Neural-network predictions for materials that may not exist.

Formula  Method  Remark  Rigid work of separation [J/m^2]
crystalline TiZrN2 deposited on HfSiO4, with 7 interfacial O atoms per nm²  ML-r²SCAN  a learned potential made the glass  3.14
ZrSi deposited on HfSiO4  ML-r²SCAN  a learned potential made the glass  1.57
crystalline MoPd deposited on ZrO2, with 4.5 interfacial O atoms per nm²  ML-r²SCAN  a learned potential made the glass  2.71
crystalline NbWNi2 deposited on Al2O3, with 2 interfacial O atoms per nm²  ML-r²SCAN  a learned potential made the glass  2.51
crystalline Pd deposited on HfO2  ML-r²SCAN  a learned potential made the glass  1.11
Ni3V deposited on Al2O3  ML-r²SCAN  a learned potential made the glass  1.74
largely disordered HfNi deposited on HfO2, with 2 interfacial O atoms per nm²  ML-r²SCAN  a learned potential made the glass  4.21
Ag3Y deposited on SiO2  ML-r²SCAN  a learned potential made the glass  1.16
crystalline MgRh on amorphous ZrO2 with 7 O/nm² between them  ML-r²SCAN  a learned potential made the glass  3.95
W3Hf on amorphous HfO2  ML-r²SCAN  a learned potential made the glass  3.45
crystalline VC deposited on HfO2  ML-r²SCAN  a learned potential made the glass  1.23
PtCo on amorphous SiO2  ML-r²SCAN  a learned potential made the glass  0.57